Estimated by a model fitted to DFT

Calculations on the orthorhombic antiperovskite Sr$_3$SiO(010)/orthorhombic BiVO$_4$(010) interface with ML-estimated r2SCAN+rVV10 yield an interfacial work of separation of 1.33 J/m². Calculations on the cubic YNiBi(100)/cubic Li$_3$Sb(100) interface with ML-estimated r2SCAN+rVV10 yield an interfacial work of separation of 1.63 J/m².